# Properties predicted by machine learning for materials that may not exist

formula	symmetry	case	theory	remark	formation energy with the Fermi level at midgap [eV]
RhP2	P21/c	Ge on P's site, in the growth that favours it most	ML-r2SCAN with HSE06 band edges	further charges may be stable	0.51
Ag16HgCd7Si8S32	Cm, monoclinic	missing Ag atom, in the growth that favours it most	ML-r2SCAN with HSE06 band edges	further charges may be stable	-0.06